# Output of a DFT surrogate (not simulated directly)

ML-r2SCAN run on DySiO3Br [Pbam, orthorhombic] finished: static dielectric constant = 8.6